Estimated by a model fitted to DFT

formula & case & method & charge-conserving binding energy for Cd_Sr(0) + F_i(-1) → Cd_Sr–F_i(-1) [eV] \\
\hline
tetragonal SrTiO3 & substitutional cadmium on the strontium sublattice paired with a fluorine atom at an interstitial site & ML-HSE06 & 0.08 \\